Surrogate-model predictions for known or invented materials.

monoclinic GaZn18Ti4Sc2Mg18Ba4 in #10 by ML-r2SCAN → estimated energy band gap 0.00 eV
monoclinic AlHg2KTe4 in #4 by ML-r2SCAN → estimated energy band gap 1.31 eV